Machine-learning estimates, not calculations

## HfO2 (Pca21), N migration by the interstitial mechanism, polar orthorhombic, charge +5
estimated r2SCAN results
long-range migration barrier: 1.08 eV